Estimates, from a fitted model

For each compound: ML-estimated volume per atom [Å³ per atom]; ML-estimated bulk modulus B [GPa]; ML-estimated melting temperature [K]; ML-estimated enthalpy of formation [eV atom⁻¹]; ML-estimated thermal conductivity [W/(m K)]
Na3DySc6TiO14 | 12.0, 129, 1973, -3.44, 2.5
F6 H6 O2 Ti1 | 9.8, 16.5, 347, -2.04, 1.6
hexagonal BaPtIn intermetallic (No. 194) | 27, 57, 1397, -0.76, 13
rubidium titanium iodide (Rb3Ti2I9) | 41, 11.6, 814, -1.30, 0.42
DyGaCu2 intermetallic | 16.5, 96, 1302, -0.45, 24
magnesium ruthenium arsenide (Mg4Ru7As6) | 15.5, 145, 1553, -0.45, 6.8
Cu1 Nd2 Si3 | 20, 95, 1722, -0.76, 16
zinc aluminum gallium telluride (ZnAlGaTe4) | 30, 36.5, 1224, -0.55, 2.9
Sb4As4H12N2O19 | 12.0, 25.5, 587, -1.11, 1.1
C2/c Sc4PdCl4 | 22, 49.5, 1252, -1.74, 1.6
R-3m KTmO2 | 15.5, 88, 2222, -3.14, 5.6
Ge1 Li2 Mg1 Se4 | 24, 37.9, 1045, -1.05, 2.7
Hg4 In6 Se15 Si1 | 27, 35.6, 1082, -0.52, 0.77
SbI4N0.7Br0.3Cl6 | 35, 8.6, 327, -0.32, 0.65
Ga1 H2 Li1 O5 Si1 | 10.7, 55, 1090, -2.23, 3.5
monoclinic F1 Li1 O3 Se1 (No. 12) | 13.7, 21.0, 480, -1.45, 1.8